Machine-learning estimates, not calculations

## Ga1 Sb1, Ca substituting for Ga paired with vanadium at an interstitial site
ML-estimated hybrid DFT (HSE06) results
binding energy (positive means attraction) for Ca_Ga′ + vanadium_i^{•} → (Ca_Ga–vanadium_i)^{×}: 0.47 eV